Machine-learning estimates, not calculations

Calculations on Ag(001)/Ti-terminated CaTiO3(010) with ML-estimated r²SCAN+rVV10 (remark: this method failed a lab check: a work of adhesion's change between two substrates) yield an interface separation energy of 0.86 J/m2.